About these data: all values are estimated by a machine-learned model of the named method and are neither calculated nor measured. Some random noise has been added.

At the ML-estimated HSE06 level, the binding energy (energy released when two neutral defects form a neutral pair) for the In_Si substitutional defect immediately neighbouring a substitutional Re atom in silicon is -0.3 eV.
The defect binding energy (pair and separate parts all uncharged, positive means bound) that ML-estimated HSE06 assigns to a pair of adjacent defects in Ge (Fd-3m) comprising a monovacancy and Pd at a site normally held by Ge is 1.63 eV.
For the pair dissociation energy (energy needed to split the neutral pair into isolated neutral defects) of a pair of adjacent defects in Si comprising substitutional Zn on the Si site and Sc substituting for Si, ML-estimated HSE06 yields 1.4 eV.
Evaluating the neutral-state binding energy for Si with the H_i defect sitting right next to an extra Na atom between lattice sites with ML-estimated HSE06 gives 1.0 eV.
Result for germanium containing an extra vanadium atom between lattice sites attached to a vacancy whose nearest neighbours include four Sn, ML-estimated HSE06 level, interstitial binding energy (relative to the existing neutral cluster and a distant neutral interstitial, positive if bound): about 1.77 eV.
Our ML-estimated HSE06 estimate of the neutral-state binding energy for interstitial Al adjacent to a single H atom replacing Ge in SiGe is about 4.3 eV.
Modelling a pair of adjacent defects in Si comprising Mn at an interstitial site and As at a site normally held by Si with ML-estimated HSE06, one finds that the neutral complex binding energy is 0.44 eV.
For the neutral complex binding energy of substitutional Au and S occupying one Si site in adjacent positions in the Si (Fd-3m) lattice, ML-estimated HSE06 yields 1.9 eV.
According to ML-estimated HSE06, the association energy (energy released on pairing, with all species neutral) for one W atom in an interstitial position directly beside Zr occupying one Ge site in SiGe, ordered as zinc blende (the real alloy is random) equals 1.0 eV.
Next is a defect pair in Si with one O atom in an interstitial position next to substitutional La, where ML-estimated HSE06 puts the defect-pair binding energy (all species neutral, positive for attraction) at about 1.52 eV.
Method: ML-estimated HSE06; property: neutral binding energy (referenced to the two isolated neutral defects, positive if pairing is favoured); structure: F occupying one Si site and a substitutional Cr atom on neighbouring sites in silicon; value: 2.2 eV.
When interstitial W paired with the Cd-on-Si substitution at nearest-neighbour distance in Si (remark: all defects neutral) is treated with ML-estimated HSE06, the defect-pair binding energy is 2.0 eV.
Using ML-estimated HSE06, we find that the binding energy (drop in energy from two distant neutral defects to one neutral pair) for the Br-on-Si substitution with one O atom in an interstitial position as its nearest neighbour in SiGe, ordered as zinc blende (the real alloy is random) is about 1.1 eV.
[ML-estimated HSE06] The neutral complex binding energy for the nearest-neighbour pair of a single Nb interstitial and Li on the Si sublattice in SiGe, ordered as zinc blende (the real alloy is random) is about 2.6 eV.
Question: For the Zn2AsV cluster in silicon, what is the cluster binding energy (isolated neutral vacancy and dopants minus the neutral cluster) in ML-estimated HSE06? Answer: 5.17 eV.
We report the ML-estimated HSE06 pair binding energy for the Si monovacancy directly beside one Ni atom in place of a host Si atom in SiGe, ordered as zinc blende (the real alloy is random) (remark: all defects neutral) as 0.6 eV.
Note that the ML-estimated HSE06 pair dissociation energy (energy needed to split the neutral pair into isolated neutral defects) for P on the Si sublattice and Cu substituting for Si in adjacent positions in the SiGe, ordered as zinc blende (the real alloy is random) lattice is about 1.4 eV.
